# Learned estimates of DFT results for materials that may not exist

With ML-r2SCAN+rVV10, we obtain for Na₃InF₆ (Fm3̄m, cubic) a bulk modulus B of 48 GPa. With ML-r2SCAN+rVV10, we obtain for amorphous Ge22As14Se64 (remark: a learned potential made the glass) a formation energy relative to the pure elements of -0.1 eV per atom. Calculations on Sr₄InGa₇Cu₆Sn₂ (P2/m, monoclinic) with ML-DFT-r2SCAN yield a shear modulus G of 34 GPa. With ML-r2SCAN+rVV10 with HSE06 band edges, we obtain for cesium hexachlorostannate (100) [Fm3̄m] with a palladium silicide (0001) [P6̄2m] overlayer (remark: this method failed a lab check) an electron injection barrier of 0.8 eV. Calculations on La₈PSe₄S₃ (R3̄m, rhombohedral) with ML-r2SCAN+rVV10 yield a plasma frequency of 3.3 eV. Calculations on SrAg₂Au₃ (P6/mmm, hexagonal) with ML-DFT-r2SCAN yield a shear modulus G of 28 GPa. Calculations on sodium chloride (100) [Fm3̄m] with a niobium nitride (101̄0) [P6̄m2] overlayer, coincidence cell 2 with ML-r2SCAN+rVV10 with HSE06 band edges (remark: this method failed a lab check) yield an electron injection barrier of 4.6 eV. With ML-r2SCAN+rVV10, we obtain for Pb(001) on C(111) (diamond structure) (remark: this method failed a lab check) an ideal work of separation (W_sep) of 0.4 J/m^2. With ML-r2SCAN and HSE06, we obtain for Gd₂Zn(SeO₄)₂(IrO₃)₂ (P2₁/c, monoclinic) a static dielectric constant ε_0 of 12. Calculations on an a-Ta₀.₇Y₀.₃O₂.₂ gate dielectric on silicon with ML-r2SCAN with hybrid band edges (remark: a learned potential made the glass; this method failed a lab check) yield a CBO (Ta₀.₇Y₀.₃O₂.₂ relative to Si) of 0.9 eV. Calculations on the Al_Mg defect in MgZnSe₂ (I4̄2d, tetragonal) with ML-r2SCAN+rVV10 with HSE06 band edges (remark: further charges may be stable) yield an E(0/+) - E_VBM of 3.0 eV. Calculations on a (001)-oriented Ca₂Mg₂Bi₃ surface (C2/m, monoclinic) with ML-r2SCAN+rVV10 yield an ionization potential of 3.8 eV. Calculations on BaTeS₃ (Pnma, orthorhombic) (for T = 300 K) with ML-r2SCAN+rVV10 yield a monoisotopic lattice thermal conductivity of 0.8 W/mK. With ML-DFT-r2SCAN, we obtain for K₄Sn (R3̄m, rhombohedral) an estimated bandgap energy of 0.1 eV. With ML-DFT-r2SCAN, we obtain for a neutral Sn vacancy in EuHgSn (P63mc) (Sn-rich) a defect formation enthalpy ΔH_f of 1.6 eV. With ML-DFT-r2SCAN, we obtain for Si₂₂.₆La₁₂.₉Al₄.₈O₃₅.₈N₂₃.₉ glass (remark: a learned potential made the glass) an energy of formation (E_form) of -2.4 eV per atom. Calculations on the W host with Cd solute at T = 850 K with ML-DFT-r2SCAN yield a Gibbs free energy of grain boundary segregation of -1.4 eV. With ML-DFT-r2SCAN, we obtain for the (010) surface of Ba3Al10GeO20 (C2/m) (from the bulk band edges) an ionization potential of 7.0 eV. With ML-r2SCAN+U+rVV10, we obtain for LiV5Cl12 (P1) a conduction-band effective mass of 20 m0. Calculations on Cs₃AsSe₄ (Pnma, orthorhombic) with ML-DFT-r2SCAN yield a shear modulus G of 6 GPa. Calculations on interstitial Zn (Znᵢ) diffusion in ZnSe (P6₃mc, hexagonal) (ion charge: 2, path: the easiest) with ML-r2SCAN+rVV10 on a learned potential's paths yield an E_mig of 0.5 eV. With ML-r2SCAN+rVV10, we obtain for bilayer VBr2 (remark: this method failed a lab check) an interfacial work of separation of 0.21 J/m^2. With ML-r2SCAN+rVV10, we obtain for Mn-Sn-Te-As glass (23 at.% Sn, 14 at.% Te and 4 at.% As, balance Mn) (remark: a learned potential made the glass) a tensile modulus of 57 GPa. With ML-DFT-r2SCAN, we obtain for the (101) surface of Fe4Co8Be3B (P4/mmm) a vacuum work function of 4.4 eV. With ML-DFT-HSE06, we obtain for Sc₂Al₂SiSnTe₂ (Pnma, orthorhombic) an estimated bandgap energy of 0.0 eV. Calculations on the neutral Va_P defect in Bi₃PIrPt₆ (P6₃/mmc, hexagonal) (P-rich conditions) with ML-DFT-r2SCAN yield a defect formation enthalpy ΔH_f of 0.9 eV. Calculations on the zinc metatitanate (101̄4)–nickel(001) interface with ML-r2SCAN+rVV10 with HSE06 band edges yield an electron injection barrier of 1.5 eV. Calculations on Te-As-Sb glass (37 at.% As and 19 at.% Sb, balance Te) with ML-DFT-r2SCAN (remark: a learned potential made the glass) yield a low-frequency dielectric constant of 32. Calculations on Ba₂GaTaO₆ (P1, triclinic) with ML-DFT-r2SCAN yield an effective mass of holes of 2.6 m0. With ML-r2SCAN and r2SCAN+rVV10, we obtain for Cd₄ZnSe₅ (I4̄, tetragonal) a static dielectric constant ε_0 of 10. Calculations on BeSe (P6₃mc, hexagonal) with ML-r2SCAN+rVV10 yield a κ_L (avg., isotopically pure, 300 K, r2SCAN-BTE) of 145 W/mK. Calculations on a GaAsP (56.25% P)/ZnCdS (37.5% Zn) heterostructure grown on InP(110) with ML-HSE06+SOC (remark: this method failed a lab check) yield a conduction-band offset (Zn₀.₃₇₅Cd₀.₆₂₅S minus GaAs₀.₄₃₇₅P₀.₅₆₂₅) of -0.1 eV.